Surrogate-model predictions

## α-quartz GeO2 in P3121, C_{i} diffusion, neutral
ML-DFT-r2SCAN results
migration barrier: 2.2 eV

## ZrSiO4 in I41/amd, N migration by the vacancy mechanism, zircon-type, on O's site, paired with a vacancy of O, charge 0
estimated DFT-r2SCAN results
migration barrier: 3.21 eV